ML estimates for known or invented materials.

Ti4Al2O11 [P-1, triclinic], calculated at 300 K; ML-r2SCAN+rVV10; wave-like tunneling share of κ_L in percent: 14.0
Fe2Pd2O7 [Fd-3m, cubic], calculated at 300 K; ML-DFT-r2SCAN; wave-like tunneling share of κ_L in percent: 9.3
AgNdBaO3 [P21/m, monoclinic], calculated at 300 K; ML-DFT-r2SCAN; wave-like tunneling share of κ_L in percent: 9.2
Sc2NiO4 [Fd-3m, cubic], calculated at 300 K; ML-r2SCAN+U; wave-like tunneling share of κ_L in percent: 3.1
ordered GaAgTe2Se1.5S1.5 [Cm, monoclinic], calculated at 300 K; ML-DFT-r2SCAN; wave-like tunneling share of κ_L in percent: 20.2
GaLaO3 [R-3c, rhombohedral], calculated at 300 K; ML-DFT-r2SCAN; wave-like tunneling share of κ_L in percent: 16.5
PdMg2O4 [Imma, orthorhombic], calculated at 300 K; ML-DFT-r2SCAN; wave-like tunneling share of κ_L in percent: 1.1
Ru2Sn2Mn2Mg3Li3O18 [Cm, monoclinic], calculated at 300 K; ML-r2SCAN+U; wave-like tunneling share of κ_L in percent: 5.2
BaRuTaO6 [P42nm], at 300 K; ML-DFT-r2SCAN; wave-like tunneling share of κ_L in percent: 12.3
BiInO3 [Pnma, orthorhombic], calculated at 300 K; ML-DFT-r2SCAN; wave-like tunneling share of κ_L in percent: 15.0
B3SbO7 [Cmcm, orthorhombic], calculated at 300 K; ML-DFT-r2SCAN; wave-like tunneling share of κ_L in percent: 2.1
quadruple perovskite Fe4Cu3PrO12, calculated at 300 K; ML-r2SCAN+U; wave-like tunneling share of κ_L in percent: 5.3